ML-r2SCAN predicts that (NH4)2CsGaF6 in Fm-3m has a B/G of 2.9.
ML-r2SCAN predicts that Ti5Mn4Al in P4/mmm has a B/G of 1.8.